## Sb2LiO4 [P21/c]
ML-HSE06 results
E_form: -1.46 eV atom⁻¹

## Sc₃Mg₂Hf [P4/mmm]
ML-r²SCAN results
G: 33.6 GPa

## Cr2W2O9 [C2/c], O migration by the vacancy mechanism, charge: -2, path: the easiest
ML-HSE06 on a learned potential's paths results
diffusion barrier: 1.12 eV

## Be₈CdHg₇Te₁₆ [P1̄]
ML-r²SCAN results
remark: without LO-TO splitting
ω_max(Γ): 497 cm-1

## HgS [R3m], (112̄0) surface, from the bulk band edges
ML-HSE06 results
ionization potential: 6.08 eV

## Tl₆TcSn₂F₂₄ [Pnma]
ML-HSE06 results
estimated band gap: 2.64 eV

## cubic AlP (110) on top of cubic TaN (100), lattice match 2
ML-r2SCAN+rVV10 results
remark: this method failed a lab check
work of separation W_sep: 1.45 J/m^2

## BaCa₁₀Mg₂ [Fmmm], (012) surface
ML-r²SCAN results
E_ads of OH (r2SCAN): -2.62 eV

## Ge₃BN₃ [P6₃/m]
ML-HSE06 results
estimated band gap: 0.97 eV

## Mo₂Ti₅B₄O₄ [R3̄m], (101̄7) surface
ML-r²SCAN results
work function: 3.81 eV

## Ti₆CAs₃ [R3], (011̄5) surface
ML-r2SCAN+rVV10 results
surface energy: 2.00 J/m^2

## NbO on BP(001)
ML-r²SCAN results
specific interface energy γi: -0.45 J/m^2